ML-r2SCAN+U predicts that cubic CuNb$_{2}$O$_{6}$ (#216) has a G-modulus of 59 GPa.

ML-r2SCAN with HSE06's shift gives B$_{0.49}$Si$_{0.3}$Hf$_{0.21}$O$_{1.276}$N$_{0.319}$ glass (remark: a learned potential made the glass; this method failed a lab check) a predicted optical band gap (Tauc) of 4.98 eV.

ML-r2SCAN with HSE06 band edges gives a Fe-for-Zn substitution (Fe$_\text{Zn}$) in orthorhombic Zn$_{2}$BeO$_{3}$ (#44) (remark: further charges may be stable) a (+1/0) CTL above the VBM of 2.56 eV.

ML-r2SCAN+rVV10 gives a neutral S vacancy (V$_\text{S}$) in tetragonal NaPdPS$_{4}$ (#140) (sulfur-rich environment) a formation energy E$_{f}$ of 1.39 eV.

an ML model of the study of a defect (r2SCAN+rVV10, against HSE06's band edges) gives Mg on N's site in ZnC2O4N4H6 (Pc) (remark: further charges may be stable) an E$_{form}$ (mid-gap Fermi level, growth conditions favoring the defect) of 4.36 eV.

ML-r2SCAN+rVV10 predicts that monoclinic RbAlP$_{2}$Se$_{6}$S (#5) has a conduction-band effective mass of 0.85 m_e.

ML-r²SCAN gives orthorhombic HfGe (#62) a G-modulus of 75 GPa.

ML-r²SCAN predicts that the (101) surface plane of tetragonal Ni$_{2}$PtGe (#140) has an E$_{vac}$ − E$_{F}$ of 4.90 eV.

ML-r2SCAN with HSE06 band edges gives an O vacancy (V$_\text{O}$) in cubic BaLu$_{2}$O$_{4}$ (#227) (remark: further charges may be stable) a (+1/0) CTL above the VBM of 3.73 eV.

ML-HSE06+SOC gives the Al$_{0.875}$In$_{0.125}$As–GaAs heterointerface (substrate: Ge(110)) (remark: this method failed a lab check) a valence band step from GaAs to In$_{0.125}$Al$_{0.875}$As of -0.42 eV.

ML-r2SCAN+rVV10 predicts that TiAl(101) deposited on C49-type TiSi$_{2}$(001) (remark: this method failed a lab check) has a work of separation W$_{sep}$ of 3.46 J/m².

ML-r2SCAN with HSE06's shift predicts that 82.7TiO$_{2}$–11.7B$_{2}$O$_{3}$–5.6ZrO$_{2}$ glass (mol%) (remark: a learned potential made the glass; this method failed a lab check) has a predicted optical band gap (Tauc) of 4.06 eV.